Estimates, from a fitted model

Columns: ML-estimated bulk modulus B [GPa]; ML-estimated enthalpy of formation [eV/atom]; ML-estimated average atomic volume [Å³]
Nb₀.₂₉₄₃Ru₀.₆₈₆₇B₂ 284 -0.44 9.0
SeGaSb 32.0 -0.49 27
CdGa₂GeS₆ 42.3 -0.8 22
Cr₂Os₂S₇ 96 -0.63 16.5
ErOI 41.5 -3.0 23
Ag₅Cd₆Ge₆ 72 0.02 19.8
V₅Si 182 -0.32 13.3
CrSb0.51As0.49 94 -0.15 17.6
TeSbI3Br6 10.8 -0.39 38
Ba₀.₁Ca₀.₉GeF₆ 12.2 -3.3 14.6
NaI₀.₉Cl₀.₁ 17.1 -1.5 33
K(NiSb₃)₄ (Im3̄, cubic) 74 -0.20 24
CoPPd 177 -0.55 12.4
Ca₂ZnP₂ 59 -1.1 22
Ni₂S 139 -0.37 12.5
Ti₂NbO₆ 197 -3.1 10.9